Machine-learning estimates, not calculations

formula; theory; remark; work of separation per unit area [J/m^2]
TiSi2(010) (Cmcm)/ZrB2(11-20) stack; ML-estimated r2SCAN+rVV10; -; 3.8
Bi2TeO5(100)/Ge(100) stack; ML-estimated r2SCAN+rVV10; -; 0.7
R-3c AlF3(0001) on I4122 CdAs2(100); ML-estimated r2SCAN+rVV10; -; 0.8
Zr5Te4(110)/CuMnAs(001) stack; ML-estimated r2SCAN+rVV10; -; 1.6
P-3m1 BaMg2P2(0001) on P63mc GaN(0001)A; ML-estimated r2SCAN+rVV10; -; 2.2
Y5Ge3(10-10)/Sn(101) stack; ML-estimated r2SCAN+rVV10; -; 2.2
Pm-3m ZrRu(100) on I4/mmm SrO2(001); ML-estimated r2SCAN+rVV10; this method failed a lab check: work of separation; 7.5
PrHg(110)/PtSn2(110) stack; ML-estimated r2SCAN+rVV10; -; 1.9
Ti3AlC(110)/SiO2(100) (I-42d) stack; ML-estimated r2SCAN+rVV10; this method failed a lab check: work of separation; 3.3
Ru(10-10)/CoGa3(111) stack; ML-estimated r2SCAN+rVV10; -; 3.8
Pnnm Pd2B(110) on Pm-3m LaPb3(110); ML-estimated r2SCAN+rVV10; -; 2.2
TiB2(10-12)/Ba3P4(110) stack; ML-estimated r2SCAN+rVV10; this method failed a lab check: work of separation; 2.3
I4/mmm NbPd3(001) on I4/mmm Ca4P2O(001); ML-estimated r2SCAN+rVV10; this method failed a lab check: work of separation; 1.7
Pb(100)/Gd2Ti2O7(100) stack; ML-estimated r2SCAN+rVV10; this method failed a lab check: work of separation; 0.5
Nb3Te(100)/FeRh(100) stack; ML-estimated r2SCAN+rVV10; -; 4
I4/mmm NbPd3(001) on Cmcm Gd3NbO7(010); ML-estimated r2SCAN+rVV10; this method failed a lab check: work of separation; 1.4